Surrogate-model predictions

Within surrogate HSE06, a K interstitial defect complexed with a Hf vacancy defect in orthorhombic hafnium oxide (HfO2) in Pca21 is found to have a binding energy (positive if they attract) (Fermi level at the host's own trapped hole's level) of 1.98 eV. Within ML-HSE06, an Y-for-Al substitution complexed with a La-for-Al substitution in wurtzite aluminum nitride in P63mc is found to have a binding energy (positive if they attract) (between neutral defects) of -0.04 eV. A Li interstitial defect complexed with a K interstitial defect in hexagonal gallium nitride was studied in estimated HSE06, where its binding energy (positive if they attract) (between neutral defects) equals -0.28 eV.